# Learned estimates of DFT results for possibly hypothetical materials

1. CuAl5O8 [F-43m], (100) surface: ML-DFT-r2SCAN ΔE_H2O* (r2SCAN) -1.29 eV
2. Sn3Ni11Te2 (001) [No. 139]: ML-RPBE RPBE ΔE_ads(*C) 4.22 eV